Approximate values: calculated results with some random noise added.

In the case of antimony substituted for arsenic at the interface of In0.5Al0.5As grown on In0.5Ga0.5As(001) (1.44×10¹⁴ per cm²), the shift in band alignment of In0.5Al0.5As with respect to In0.5Ga0.5As from approximate HSE06 hybrid DFT is about -0.01 eV.
The entry for nitrogen occupying germanium or silicon sites at the interface of silicon grown on (001)-oriented Si0.75Ge0.25 (1.66×10¹⁴ per cm²) (remark: another sort of site lies lower; the alloy is an ordered stand-in; a nearly equal site gives another shift) records the approximate r2SCAN meta-GGA shift of ΔEv and ΔEc (Si − Si0.75Ge0.25) as about -0.05 eV.
The approximate HSE06 hybrid DFT functional places the band line-up shift (GaAs minus Ge) for substitutional Se on the Ge site at the GaAs/Ge(001) interface (1.55×10¹⁴ per cm²) at 0.41 eV.
For the shift in band alignment of In0.5Al0.5P with respect to In0.5Ga0.5P of B in place of Al, Ga or In at the interface of In0.5Al0.5P on In0.5Ga0.5P(001) (1.55×10¹⁴ per cm²), approximate HSE06 hybrid DFT yields about 0.0 eV.
The approximate HSE06 hybrid DFT shift in band alignment of In0.5Al0.5P with respect to In0.5Ga0.5P for arsenic substituted for phosphorus at the interface of In0.5Al0.5P grown on In0.5Ga0.5P(001) (1.55×10¹⁴ per cm²) is about 0.0 eV.
For Cl as an interstitial at the interface of Al0.25Ga0.75As on GaAs(001) (1.56×10¹⁴ per cm²), approximate r2SCAN meta-GGA gives the shift in band alignment of Al0.25Ga0.75As with respect to GaAs as about 0.04 eV.
For Si0.5Ge0.5 on Ge(001) with a substitutional Pb impurity (Ge or Si site) at the interface (1.55×10¹⁴ per cm²) (remark: the alloy is an ordered stand-in), the approximate r2SCAN meta-GGA band line-up shift (Si0.5Ge0.5 minus Ge) is about -0.01 eV.
Within approximate r2SCAN meta-GGA, the shift in band alignment of Al0.25Ga0.75As with respect to GaAs for phosphorus substituted for arsenic at the interface of Al0.25Ga0.75As grown on GaAs(001) (0.78×10¹⁴ per cm²) comes to 0.03 eV.
Approximate r2SCAN meta-GGA predicts the band line-up shift (Si0.5Ge0.5 minus Si) for an interfacial C_Ge or C_Si defect in the Si0.5Ge0.5/Si(001) heterostructure (0.84×10¹⁴ per cm²) (remark: the alloy is an ordered stand-in) to be about -0.02 eV.
In this work, the shift in band alignment of AlN with respect to GaN for Mn in place of Al or Ga at the interface of AlN on GaN(0001) (2.85×10¹⁴ per cm²) (remark: a nearly equal site gives another shift) at the approximate r2SCAN meta-GGA level is -0.17 eV.
Within the approximate r2SCAN meta-GGA approximation, the shift in band alignment of Al0.5Ga0.5As with respect to GaAs for B in place of Al or Ga at the interface of Al0.5Ga0.5As on GaAs(001) (0.78×10¹⁴ per cm²) takes the value about 0.00 eV.
Our approximate HSE06 hybrid DFT estimate of the shift in band alignment of InAs with respect to GaSb for an interstitial chlorine atom at the interface of InAs grown on (001)-oriented GaSb (1.33×10¹⁴ per cm²) is 0.18 eV.
With exchange and correlation described by approximate r2SCAN meta-GGA, the shift in band alignment of AlAs with respect to GaAs for boron substituted for aluminum or gallium at the interface between AlAs and the GaAs(001) substrate (0.78×10¹⁴ per cm²) is 0.0 eV.
Within approximate r2SCAN meta-GGA, the shift in band alignment of Al0.25Ga0.75As with respect to GaAs for iron substituted for aluminum or gallium at the interface between Al0.25Ga0.75As and the GaAs(001) substrate (1.56×10¹⁴ per cm²) comes to about 0.02 eV.
For a system consisting of aluminum substituted for gallium at the interface of InAs grown on GaSb(001) (1.33×10¹⁴ per cm²), the approximate r2SCAN meta-GGA shift in band alignment of InAs with respect to GaSb is about 0.00 eV.
[approximate r2SCAN meta-GGA] The band line-up shift (Si0.5Ge0.5 minus Si) for N in place of Ge or Si at the interface of Si0.5Ge0.5 on Si(110) (1.19×10¹⁴ per cm²) (remark: another sort of site lies lower; the alloy is an ordered stand-in) is 0.0 eV.
For reference, the approximate HSE06 hybrid DFT shift in band alignment of Al0.25Ga0.75N with respect to GaN for tellurium substituted for nitrogen at the interface of Al0.25Ga0.75N grown on GaN(0001) (2.85×10¹⁴ per cm²) is about 0.10 eV.
The shift in band alignment of Al0.5Ga0.5As with respect to GaAs for phosphorus substituted for arsenic at the interface of Al0.5Ga0.5As grown on GaAs(001) (1.56×10¹⁴ per cm²), according to approximate HSE06 hybrid DFT, is 0.0 eV.
